# Properties predicted by machine learning for possibly hypothetical materials (not calculations)

formula  theory  remark  work of interfacial separation [J m⁻²]
BaO2(001) on a hexagonal MoTe2(0001) substrate  ML-r²SCAN+rVV10  this method failed a lab check  0.37
Co3O4(100) on an AgInTe2(001) substrate  ML-r²SCAN+rVV10  this method failed a lab check  1.68
NaF(100) on a SrO(100) substrate  ML-r²SCAN+rVV10  this method failed a lab check  0.37
I4/mmm TiAl3(101) on Fdd2 Sr3P4(010)  ML-r²SCAN+rVV10  this method failed a lab check  1.71
Cmcm BaPd(010) on Pnma BaI2(100)  ML-r²SCAN+rVV10  this method failed a lab check  0.38
PtGe(001) on an ErMg(110) substrate, coincidence cell 3  ML-r²SCAN+rVV10  this method failed a lab check  3.13
V3Si(100) on a CaO(100) substrate  ML-r²SCAN+rVV10  this method failed a lab check  1.44
P21/c Pd7Se2(001) on Fm-3m CoSi2(110), fit 2  ML-r²SCAN+rVV10  this method failed a lab check  3.18
Li2CeP2(0001) on a Ge(111) substrate  ML-r²SCAN+rVV10  this method failed a lab check  1.09
P-3m1 Sc2C(0001) on Pm-3m NiAl(110)  ML-r²SCAN+rVV10  this method failed a lab check  3.10
Li(111) on a PdSe2(001) substrate  ML-r²SCAN+rVV10  this method failed a lab check  2.11
P63/mmc PtSn(10-10) on F-43m Li2AgSb(110)  ML-r²SCAN+rVV10  this method failed a lab check  1.20
Ti(10-11) on an Ir(100) substrate  ML-r²SCAN+rVV10  this method failed a lab check  6.96
YF3(101) on a RuAs2(010) substrate  ML-r²SCAN+rVV10  this method failed a lab check  0.41
RuB2(110) on a Bi2TeO5(100) substrate  ML-r²SCAN+rVV10  this method failed a lab check  1.24
Fm-3m MgO(100) on I41/a CaMoO4(001)  ML-r²SCAN+rVV10  this method failed a lab check  0.75
cubic ZnS(100) on a RbTbSe2(10-14) substrate  ML-r²SCAN+rVV10  this method failed a lab check  0.74
I-42d MgGeAs2(001) on P4mm BaTiO3(100)  ML-r²SCAN+rVV10  this method failed a lab check  1.23
IrO2(110) on a Bi2TeO6(010) substrate  ML-r²SCAN+rVV10  this method failed a lab check  1.96
RbF(100) on a Mg4Nb2O9(0001) substrate  ML-r²SCAN+rVV10  this method failed a lab check  1.11
WS2(0001) on an In4Te3(100) substrate  ML-r²SCAN+rVV10  this method failed a lab check  0.21
Pnma SnSe(100) on P6/mmm LaGa2(0001)  ML-r²SCAN+rVV10  this method failed a lab check  1.89
hexagonal CuAlO2(10-10) on a LiNbO2(0001) substrate  ML-r²SCAN+rVV10  this method failed a lab check  0.67
CuGaO2(01-12) on a CuInSe2(101) substrate, coincidence cell 2  ML-r²SCAN+rVV10  this method failed a lab check  0.57
RuSe2(100) on a BaS3(001) substrate  ML-r²SCAN+rVV10  this method failed a lab check  0.89
ScAl3(111) on a MnPS3(001) substrate  ML-r²SCAN+rVV10  this method failed a lab check  0.43
BiOBr(001) on a Cs2ZrCl6(110) substrate  ML-r²SCAN+rVV10  this method failed a lab check  0.17
BaMg2Bi2(10-11) on a Ti2C(111) substrate  ML-r²SCAN+rVV10  this method failed a lab check  1.96
HoTe(100) on a TaRu(101) substrate  ML-r²SCAN+rVV10  this method failed a lab check  2.17
BAsO4(100) on a cubic C(111) substrate  ML-r²SCAN+rVV10  this method failed a lab check  2.70
NbP(101) on a Sr3Sn2O7(100) substrate  ML-r²SCAN+rVV10  this method failed a lab check  1.13
Sn(101) on a NaRhO2(0001) substrate  ML-r²SCAN+rVV10  this method failed a lab check  0.81